Machine-learning estimates, not calculations

Calculations on NiSi (001) [Pnma] on Re (0001) [P63/mmc] with ML-r²SCAN+rVV10 yield a work of separation of 4.21 J/m². Calculations on P6/mmm YSi2(10-11) on Pm-3m CoAl(110) with ML-r²SCAN+rVV10 yield a work of separation of 2.86 J/m². Calculations on LaRu2 (111) [Fd-3m] on MgCl2 (0001) [P-3m1] with ML-r²SCAN+rVV10 (remark: this method failed a lab check: work of separation) yield a work of separation of 0.4 J/m². Calculations on R-3m RbDyS2(0001) on P3121 AlPO4(0001) with ML-r²SCAN+rVV10 yield a work of separation of 0.58 J/m². Calculations on AuZn (111) [Pm-3m] on LaRu2 (100) [Fd-3m] with ML-r²SCAN+rVV10 yield a work of separation of 3.09 J/m². Calculations on TaSb2 (10-1) [C2/m] on PtCoO2 (0001) [R-3m] with ML-r²SCAN+rVV10 yield a work of separation of 3.54 J/m². Calculations on WC (11-20) [P-6m2] on SiO2 (001) [I-42d] with ML-r²SCAN+rVV10 (remark: this method failed a lab check: work of separation) yield a work of separation of 2.4 J/m². Calculations on Ni (001) on top of GeO2 (0001) (quartz type) with ML-r²SCAN+rVV10 (remark: this method failed a lab check: a work of adhesion's change between two substrates) yield a work of separation of 0.63 J/m². With ML-r²SCAN+rVV10, we obtain for Ibam Ba2ZnAs2(110) on I-42d CuAlSe2(101) a work of separation of 0.86 J/m². With ML-r²SCAN+rVV10, we obtain for NdHg (111) [Pm-3m] on PtS2 (0001) [P-3m1] (remark: this method failed a lab check: work of separation) a work of separation of 2.06 J/m². Calculations on Pt(111) on WSi2(001) (molybdenum disilicide structure) with ML-r²SCAN+rVV10 (remark: this method has passed no lab check, and failed one on pairs that react) yield a work of separation of 4.87 J/m². With ML-r²SCAN+rVV10, we obtain for PtGe2 (101) [Pnnm] on KCl (100) [Fm-3m] (remark: this method failed a lab check: work of separation) a work of separation of 0.46 J/m². Calculations on P4/nmm Ba2OTe(001) on Ibam Ba2ZnBi2(010) with ML-r²SCAN+rVV10 yield a work of separation of 0.63 J/m². Calculations on W (110) [Im-3m] on BiF3 (100) [Pnma] with ML-r²SCAN+rVV10 (remark: this method failed a lab check: work of separation) yield a work of separation of 1.51 J/m². Calculations on TiAl (101) on top of Si3N4 (0001) (β-silicon nitride type) with ML-r²SCAN+rVV10 (remark: this method failed its lab check) yield a work of separation of 2.93 J/m². With ML-r²SCAN+rVV10, we obtain for Nb2C (100) [Pnma] on BiOBr (001) [P4/nmm] (remark: this method failed a lab check: work of separation) a work of separation of 1.14 J/m². Calculations on TmIn3 (110) [Pm-3m] on Nd (0001) [P63/mmc] with ML-r²SCAN+rVV10 yield a work of separation of 2.04 J/m². With ML-r²SCAN+rVV10, we obtain for R-3m SrCN2(01-12) on I-42d ZnSnP2(100) a work of separation of 0.32 J/m². With ML-r²SCAN+rVV10, we obtain for Zr5Al3C (0001) [P63/mcm] on KNdS2 (0001) [R-3m] (remark: this method failed a lab check: work of separation) a work of separation of 0.72 J/m². Calculations on YPt2 (110) [Fd-3m] on AlGaN2 (100) [Pmc21] [wurtzite (11-20)] with ML-r²SCAN+rVV10 (remark: this method failed a lab check: work of separation) yield a work of separation of 2.17 J/m². Calculations on Fm-3m TiN(100) on Pm-3m KZnF3(100) with ML-r²SCAN+rVV10 (remark: this method failed a lab check: work of separation) yield a work of separation of 1.64 J/m². Calculations on Cu (100) [Fm-3m] on RbErO2 (10-14) [R-3m] with ML-r²SCAN+rVV10 (remark: this method failed a lab check: work of separation) yield a work of separation of 0.91 J/m². Calculations on Pt2Si (112) [I4/mmm] on TiSe (10-10) [P63/mmc] with ML-r²SCAN+rVV10 yield a work of separation of 1.42 J/m². With ML-r²SCAN+rVV10, we obtain for MgBr2 (0001) [P-3m1] on SnSb2Te4 (0001) [R-3m] a work of separation of 0.18 J/m². Calculations on P63/mmc WS2(0001) on Pna21 MgSiN2(010) with ML-r²SCAN+rVV10 yield a work of separation of 0.35 J/m². With ML-r²SCAN+rVV10, we obtain for SnO2 (100) [P42/mnm] on YNiBi (110) [F-43m] a work of separation of 1.79 J/m². Calculations on Pnma CoB(110) on Fm-3m YSe(100) with ML-r²SCAN+rVV10 yield a work of separation of 2.53 J/m². Calculations on AlP (110) [F-43m] on ZrOS (110) [P213] with ML-r²SCAN+rVV10 yield a work of separation of 1.63 J/m². Calculations on Ta(110) on SiC(11−20) (4H structure) with ML-r²SCAN+rVV10 (remark: this method failed its lab check) yield a work of separation of 4.25 J/m². With ML-r²SCAN+rVV10, we obtain for Re (0001) [P63/mmc] on Ba2ZnAs2 (010) [Ibam] (remark: this method failed a lab check: work of separation) a work of separation of 1.38 J/m². With ML-r²SCAN+rVV10, we obtain for Ti5Si3 (10-10) [P63/mcm] on CoSi2 (110) [Fm-3m] a work of separation of 4.28 J/m². With ML-r²SCAN+rVV10, we obtain for WSi2 (110) [I4/mmm] on SnSe2 (0001) [P-3m1] (remark: this method failed a lab check: work of separation) a work of separation of 1.16 J/m².